Estimates, from a fitted model

# ML-estimated Debye characteristic temperature [kelvin]; ML-estimated thermal conductivity κ [W m⁻¹ K⁻¹]
Nb2InSi2: 430 18.7
Zr2YB6C3: 775 26.0
Ga7Gd3La2O18: 432 2.70
DyAgSe2: 201 0.87
GdSi3Rh [I4mm]: 365 18.3
Mn3GaS2: 324 4.66
InZr2Dy: 247 15.1
Pt0.42Mn2.58: 379 12.5
AgMnCl3: 188 0.74
NaTa3Y4O12: 438 1.88
Ag2SnP2: 215 9.1
AuK2Sb2: 149 0.81
LaGa1.25Au0.75Rh2: 225 15.9
Mo4NdNiO17Sr3: 369 1.76
PdTiSb: 255 3.09
Au7P3: 151 21.3
YP2: 408 3.45
Fe0.47Ni0.53: 434 137
FeAlNiAu: 263 27.5
Mg0.95Ca0.05F2: 599 11.0
NbTeCo2: 265 16.0
Zn2MgP2 [I4/mmm]: 385 3.33
Cu2VAl [Fm-3m]: 358 21.5
SiPdMg: 355 27.9
Pr0.882Al0.098Sb0.81Te1.21: 214 2.47
NiTiAs: 385 5.3
CdK2GeSe4: 182 0.85
Nb5.46Co7.54: 384 9.6
Ta6Ir6Cl: 286 9.3
Mg3Tb2Ti3O12 [Ia-3d]: 573 2.93
NiGa2Na: 282 31.3
AgNi2Ta: 279 26.3